# Approximate values from a learned model for materials that may not exist (not calculations)

With ML-r²SCAN+U, we obtain for CsVF4 (P21/c) (at 300 K) a lattice thermal conductivity κ$_{pure}$ of isotopically pure material of 1.1 W/m·K. With ML-r²SCAN+rVV10, we obtain for AgCuIn$_{2}$Se$_{4}$ (I$\bar{4}$) a κ$_{L}$ (avg., isotopically pure, 300 K, r2SCAN-BTE) of 1.8 W/m·K. With ML-r²SCAN, we obtain for Na$_{2}$ReO$_{4}$ (Fd$\bar{3}$m) (at 300 kelvin) a lattice thermal conductivity κ$_{pure}$ of isotopically pure material of 1.7 W/m·K. With ML-r²SCAN, we obtain for AlRh$_{3}$O$_{6}$ (Pc) (temperature: 300) a κ$_{L}$ (avg., isotopically pure, 300 K, r2SCAN-BTE) of 33 W/m·K. With ML-r²SCAN+U, we obtain for CuMn$_{2}$AlO$_{6}$ (Ibca) (at 300 kelvin) a lattice thermal conductivity κ$_{pure}$ of isotopically pure material of 10 W/m·K. With ML-r²SCAN, we obtain for orthorhombic silver aluminum oxide (at 300 kelvin) a lattice thermal conductivity κ$_{pure}$ of isotopically pure material of 1.6 W/m·K. Calculations on MgAl$_{2}$As$_{2}$Se (Imm2) (temperature: 300) with ML-r²SCAN+rVV10 yield a κ$_{L}$ (avg., isotopically pure, 300 K, r2SCAN-BTE) of 30 W/m·K. With ML-r²SCAN+rVV10, we obtain for Re3HSe4 (C2/m) (at 300 K) a lattice thermal conductivity κ$_{pure}$ of isotopically pure material of 7 W/m·K. With ML-r²SCAN+rVV10, we obtain for Fr$_{3}$Er$_{2}$Br$_{9}$ (R$\bar{3}$c) (at 300 kelvin) a lattice thermal conductivity κ$_{pure}$ of isotopically pure material of 0.32 W/m·K. Calculations on Sc$_{2}$Zr$_{3}$S$_{9}$ (R$\bar{3}$m) (temperature: 300) with ML-r²SCAN+rVV10 yield a κ$_{L}$ (avg., isotopically pure, 300 K, r2SCAN-BTE) of 5 W/m·K. With ML-r²SCAN+rVV10, we obtain for HgMg$_{2}$Te$_{3}$ (Imm2) (temperature: 300) a κ$_{L}$ (avg., isotopically pure, 300 K, r2SCAN-BTE) of 1.6 W/m·K. Calculations on ZrGe$_{2}$O$_{6}$ (Pbcn) (at 300 kelvin) with ML-r²SCAN yield a lattice thermal conductivity κ$_{pure}$ of isotopically pure material of 9 W/m·K. Calculations on AgAuAl$_{2}$Te$_{4}$ (I$\bar{4}$2m) with ML-r²SCAN+rVV10 yield a κ$_{L}$ (avg., isotopically pure, 300 K, r2SCAN-BTE) of 0.6 W/m·K. With ML-r²SCAN+U, we obtain for olivine-type LiCaAsO$_{4}$ (at 300 kelvin) a lattice thermal conductivity κ$_{pure}$ of isotopically pure material of 2.6 W/m·K. With ML-r²SCAN+rVV10, we obtain for GaAlSe$_{3}$ (I4$_{1}$/amd) (at 300 kelvin) a lattice thermal conductivity κ$_{pure}$ of isotopically pure material of 3.1 W/m·K. Calculations on PbAl$_{2}$S$_{4}$ (Cccm) (at 300 kelvin) with ML-r²SCAN+rVV10 yield a lattice thermal conductivity κ$_{pure}$ of isotopically pure material of 1.4 W/m·K. With ML-r²SCAN, we obtain for K2Na2Ag4Te4PbS (C222) (temperature: 300) a κ$_{L}$ (avg., isotopically pure, 300 K, r2SCAN-BTE) of 0.4 W/m·K. With ML-r²SCAN, we obtain for Zr2Cu2AlBi (I-42d) (at 300 K) a lattice thermal conductivity κ$_{pure}$ of isotopically pure material of 7 W/m·K. Calculations on LaAuO3 (C2/m) (at 300 K) with ML-r²SCAN+U yield a lattice thermal conductivity κ$_{pure}$ of isotopically pure material of 10 W/m·K. Calculations on Sc$_{2}$SnS$_{5}$ (Pbam) with ML-r²SCAN yield a κ$_{L}$ (avg., isotopically pure, 300 K, r2SCAN-BTE) of 5 W/m·K. Calculations on Cs$_{5}$RbNa$_{2}$CuF$_{10}$ (P2$_{1}$/c) (at 300 kelvin) with ML-r²SCAN yield a lattice thermal conductivity κ$_{pure}$ of isotopically pure material of 0.7 W/m·K. With ML-r²SCAN+rVV10, we obtain for RuGe$_{2}$Te$_{3}$ (P3m1) (temperature: 300) a κ$_{L}$ (avg., isotopically pure, 300 K, r2SCAN-BTE) of 6 W/m·K. Calculations on Cu₂CdGeSeS₃ (Cm) with ML-r²SCAN yield a κ$_{L}$ (avg., isotopically pure, 300 K, r2SCAN-BTE) of 4 W/m·K. With ML-r²SCAN, we obtain for NaNbSe$_{2}$ (P6$_{3}$/mmc) (at 300 kelvin) a lattice thermal conductivity κ$_{pure}$ of isotopically pure material of 9 W/m·K. Calculations on Sr3PdSb2 (Pnma) (at 300 K) with ML-r²SCAN yield a lattice thermal conductivity κ$_{pure}$ of isotopically pure material of 1.1 W/m·K. Calculations on GeTeAs$_{2}$S$_{10}$ (P2) with ML-r²SCAN+D4 yield a κ$_{L}$ (avg., isotopically pure, 300 K, r2SCAN-BTE) of 1.3 W/m·K. Calculations on lanthanum sulfide chloride (LaSCl) (P4/nmm) (at 300 kelvin) with ML-r²SCAN yield a lattice thermal conductivity κ$_{pure}$ of isotopically pure material of 4 W/m·K. With ML-r²SCAN, we obtain for RaTm$_{6}$Ge$_{6}$O$_{22}$ (R$\bar{3}$) (at 300 kelvin) a lattice thermal conductivity κ$_{pure}$ of isotopically pure material of 3 W/m·K. Calculations on ordered Hg$_{0.5}$Zn$_{0.5}$Se (Cm) (at 300 kelvin) with ML-r²SCAN+rVV10 yield a lattice thermal conductivity κ$_{pure}$ of isotopically pure material of 0.9 W/m·K. With ML-r²SCAN, we obtain for Si8C7ONH (P4/mmm) (temperature: 300) a κ$_{L}$ (avg., isotopically pure, 300 K, r2SCAN-BTE) of 171 W/m·K. Calculations on Zn$_{3}$WO$_{6}$ (R$\bar{3}$) with ML-r²SCAN yield a κ$_{L}$ (avg., isotopically pure, 300 K, r2SCAN-BTE) of 2.1 W/m·K. With ML-r²SCAN+U, we obtain for ZrMn$_{7}$Ni$_{3}$GeO$_{24}$ (P2$_{1}$) (at 300 kelvin) a lattice thermal conductivity κ$_{pure}$ of isotopically pure material of 14 W/m·K.